{"compound": "Sr₁₁Cd₈Sb₁₂Se₆N₈", "space_group": "#65", "method": "ML-hybrid DFT (HSE06)", "estimated VBM–CBM gap [eV]": 0.04}
{"compound": "AgRaSeF", "space_group": "P-4m2", "method": "ML-hybrid DFT (HSE06)", "estimated VBM–CBM gap [eV]": 2.00}
{"compound": "In₂Ga₂SbAs₃", "space_group": "#5", "method": "ML-hybrid DFT (HSE06)", "estimated VBM–CBM gap [eV]": 0.61}
{"compound": "AuCa₂TcP₄", "space_group": "#31", "method": "ML-hybrid DFT (HSE06)", "estimated VBM–CBM gap [eV]": 0.64}
{"compound": "MgSe₂S₂", "space_group": "#141", "method": "ML-HSEsol", "estimated VBM–CBM gap [eV]": 1.87}
{"compound": "Zn₂HfO₄", "space_group": "#138", "method": "ML-G0W0 with spin-orbit coupling", "estimated VBM–CBM gap [eV]": 4.60}
{"compound": "BaGe3Se4", "space_group": "R3m", "method": "ML-DD-r2SCANH with spin-orbit coupling", "estimated VBM–CBM gap [eV]": 1.16}
{"compound": "(SeH₄)₂Rb₃Al₄SbF₂₂", "space_group": "#1", "method": "ML-DD-r2SCANH with spin-orbit coupling", "estimated VBM–CBM gap [eV]": 7.93}
{"compound": "BeSiP₂", "space_group": "#29", "method": "ML-DD-r2SCANH with spin-orbit coupling", "estimated VBM–CBM gap [eV]": 2.06}
{"compound": "Cs₃KMo₂S₆O₂", "space_group": "#14", "method": "ML-hybrid DFT (HSE06)", "estimated VBM–CBM gap [eV]": 2.74}
{"compound": "BaYCo2AgRh4S11", "space_group": "P-1", "method": "ML-hybrid DFT (HSE06)", "estimated VBM–CBM gap [eV]": 1.34}
{"compound": "Sr₂CdP₂", "space_group": "#36", "method": "ML-HSE06 with spin-orbit coupling", "estimated VBM–CBM gap [eV]": 1.57}
{"compound": "Mg3Sc2BeIn6S16", "space_group": "Pm", "method": "ML-hybrid DFT (HSE06)", "estimated VBM–CBM gap [eV]": 2.47}
{"compound": "CaTiSi₂O₇", "space_group": "#5", "method": "ML-hybrid DFT (HSE06)", "estimated VBM–CBM gap [eV]": 4.91}
{"compound": "Ba₃SrBi₂O₉", "space_group": "#95", "method": "ML-hybrid DFT (HSE06)", "estimated VBM–CBM gap [eV]": 2.62}
{"compound": "SnIrSe₃", "space_group": "#146", "method": "ML-HSE06+D3", "estimated VBM–CBM gap [eV]": 0.00}